Machine-learning estimates for known or invented materials

According to ML-r²SCAN, LaTa2Al3CuS6 in R3m has a shear modulus μ of 47 GPa.